Machine-learning estimates, not calculations

YNiSb(110) with an Au(100) overlayer by ML-estimated r²SCAN+rVV10 (remark: this method failed a lab check: work of separation) => separation work 2.3 J/m2
Cmcm SrSn(010) on P6/mmm SrPd5(11-21) by ML-estimated r²SCAN+rVV10 => separation work 2.2 J/m2
CsICl2(01-12) with an InN(11-20) overlayer by ML-estimated r²SCAN+rVV10 => separation work 0.5 J/m2
Pm-3m ZrIr3(100) on Pm-3m TiRu(100) by ML-estimated r²SCAN+rVV10 => separation work 6.2 J/m2
K2PdCl6(111) with a SrUO4(01-12) overlayer by ML-estimated r²SCAN+rVV10 => separation work 0.5 J/m2
V6C5(0001) with a TaN(11-20) (P-6m2) overlayer by ML-estimated r²SCAN+rVV10 => separation work 4.4 J/m2
P63/mmc Zn(0001) on R-3m RbTmO2(0001) by ML-estimated r²SCAN+rVV10 (remark: this method failed a lab check: work of separation) => separation work 0.4 J/m2
TiTc(100) with a HfH2(101) overlayer by ML-estimated r²SCAN+rVV10 => separation work 3.8 J/m2
Li2AgSb(110) with a TmIn3(100) overlayer by ML-estimated r²SCAN+rVV10 (remark: this method failed a lab check: work of separation) => separation work 1.2 J/m2
Pm-3m HoHg(100) on Fd-3m C(111) by ML-estimated r²SCAN+rVV10 (remark: this method failed a lab check: work of separation) => separation work 4.3 J/m2
CuScO2(11-20) with a Pa(110) overlayer by ML-estimated r²SCAN+rVV10 (remark: this method failed a lab check: work of separation) => separation work 2.9 J/m2
WSi2(101) covered by Sb(0001) by ML-estimated r²SCAN+rVV10 (remark: this method has passed no lab check, and failed one on pairs that react) => ideal work of separation (W_sep) 1.2 J/m2